Surrogate-model predictions for real and hypothetical materials (not first-principles results):

[ML-HSE06 hybrid DFT] MgCaBa6O8 (space group C2/m): predicted electronic band gap = 3.55 eV
[ML-r2SCAN meta-GGA] Rh5Mo4Sb5 (space group I-4), (120) slab, from the bulk band edges: VBM depth below vacuum = 4.77 eV
[ML-r2SCAN+rVV10] bilayer ZnBi2Se4 (remark: this method failed a lab check): work of separation W_sep = 0.315 J/m^2
[ML-HSE06 hybrid DFT] TaCu3Te4 (space group P-43m), chromium atom occupying a copper lattice site (remark: further charges may be stable): donor level (1+/0) above Ev = 0.18 eV